Estimates, from a fitted model

# ML-estimated formation enthalpy [eV/atom]; ML-estimated linear expansion coefficient [10⁻⁶/K]
WSnCu<sub>4</sub>FeSe<sub>8</sub> = -0.35 10
Cl6K2Pb (Fm-3m) = -1.51 38
BiSeCl = -0.67 20
TmBr<sub>3</sub> (R-3) = -2.16 24
NiFe<sub>1.7</sub>Al<sub>0.3</sub>O<sub>4</sub> = -1.80 9
V<sub>3</sub>Al<sub>4</sub>Eu<sub>3</sub>Ca<sub>6</sub>O<sub>24</sub> = -3.31 7.2
DyCsF<sub>4</sub> = -3.95 19
Be<sub>2</sub>DyBr<sub>3</sub>Cl<sub>4</sub> = -1.85 26